Estimated by a model fitted to DFT

[estimated r2SCAN+rVV10] trigonal Co2AlSi2 (01-11)/orthorhombic CoGe2 (111) stack: ideal work of separation (W_sep) = 3 J/m²
[estimated r2SCAN+rVV10] rhombohedral NiS (02-21)/orthorhombic Ca3GeO (121) stack (remark: this method failed a lab check: work of separation): ideal work of separation (W_sep) = 1.8 J/m²